Machine-learning estimates, not calculations

When Na on Hf's site next to Y on Hf's site in monoclinic HfO2 (P21/c) is calculated with ML-HSE (remark: shallow levels aren't counted), the (2-/1-) defect level above the top of the valence band is 1.17 eV.